Rough figures, taken from calculations and perturbed at random

approximate HSE06 gives the nearest-neighbour pair of Sr at a site normally held by Hf and F occupying one O site in polar orthorhombic HfO2 a position of the -1/-3 level above the VBM of 6.1 eV.